Learned estimates of DFT results for possibly hypothetical materials:

[ML-r²SCAN] ScCu3Ga2 [P-3m1]: estimated energy gap = 0.0 eV
[ML-r2SCAN with HSE06's shift] glassy zirconium lead aluminum oxynitride (Pb/(Zr+Pb+Al) = 0.45, Al/(Zr+Pb+Al) = 0.09, N/(N+O) = 0.13) (remark: a learned potential made the glass; this method failed a lab check): estimated E_Tauc = 3.0 eV
[ML-r2SCAN+rVV10] 2L-NbOsSe4 (remark: this method failed a lab check): reversible work of separation per unit interface area = 0.37 J m-2
[ML-HSE06 + SOC] In0.375Ga0.625As/In0.125Ga0.875As0.625Sb0.375 grown on AlAs0.375Sb0.625(001) (remark: this method failed a lab check): band offset CBM(In0.125Ga0.875As0.625Sb0.375) − CBM(In0.375Ga0.625As) = 0.3 eV
[ML-r²SCAN] Ag4Sb3S2 [P63/mmc]: B_0 = 57 GPa
[an ML model of a dielectric-dependent hybrid + SOC] KTaO3/PbHfO3 grown on SrTiO3(001) (remark: this method failed a lab check): band offset CBM(PbHfO3) − CBM(KTaO3) = 0.3 eV
[ML-HSE06] Ga16RhHf15O56 [R-3m]: estimated energy gap = 2.2 eV
[ML-HSE06 + SOC] Al0.625Ga0.375As0.8125P0.1875/In0.875Al0.125As0.8125P0.1875 grown on In0.25Al0.75As(001) (remark: this method failed a lab check): band offset VBM(Al0.625Ga0.375As0.8125P0.1875) − VBM(In0.875Al0.125As0.8125P0.1875) = -0.3 eV
[ML-HSE06] GdZnRhO4 [P2/m]: estimated energy gap = 2.7 eV
[ML-r2SCAN+rVV10] amorphous Si39Mg28Mo25B8 oxynitride with 31% N (remark: a learned potential made the glass): E = 110 GPa
[ML-r2SCAN+rVV10 with HSE06 band edges] NaCl-type InTe(110) contact to γ-Li3PO4(100) (remark: this method failed a lab check): Φ_Bn = 4.5 eV
[ML-r²SCAN] Ca3HfMg3Se4S4 [Fm-3m] (remark: without LO-TO splitting): maximum zone-center phonon frequency (no LO-TO splitting) = 340 1/cm
[ML-r²SCAN] Ba3Sr4Ag [P4/mmm]: B_0 = 12 GPa
[ML-r2SCAN+rVV10] orthorhombic Pd2B(101)/TiO2(110) [P4_2/mnm] stack, lattice match 4 (remark: this method failed a lab check): work of separation (WoS) = 0.9 J m-2
[ML-r²SCAN] amorphous SiO2/HfO2 stack with an oxide layer whose cations are 75% lanthanum and 25% technetium (remark: a learned potential made the glass; this method failed a lab check; the HfO2 is largely crystalline): change in threshold voltage = -0.53 V
[ML-r²SCAN] glassy Si0.53Hf0.28Al0.19O1.91 (remark: a learned potential made the glass): static relative permittivity = 7.2